Ca4Y7HfZr4AsS23 in P1 was studied in ML-DFT (r2SCAN), where its electronic contribution to the dielectric constant from r2SCAN equals 6.52.
Ge13Sb58Te5Se24 glass was studied in ML-r²SCAN+rVV10 (remark: a learned potential made the glass), where its formation energy per atom equals 0.01 eV atom⁻¹.
Within ML-r²SCAN+U, Pd3TiO8 in Pm (remark: without LO-TO splitting) is found to have a highest-frequency Γ mode without LO–TO splitting of 721 cm-1.
Within ML-DFT (r2SCAN), Ca3GeO in Pm-3m (evaluated at temperature T = 300 K) is found to have a κL (isotopically pure) of 6.4 W/(m K).